Predictions of a model fitted to DFT:

Ba(N2)2 [No. 14] by ML-r²SCAN and HSE06 -> ε(0) 8.7
Sb7Te7Pb8Se7I7Cl4 [No. 62] by ML-r²SCAN and r²SCAN+rVV10 -> ε(0) 47.1
LiLuO2 [P21/c] by ML-DFT-r2SCAN -> ε(0) 11.8
Zn4Cu3Si3O12Se [No. 218] by ML-DFT-r2SCAN -> ε(0) 7.7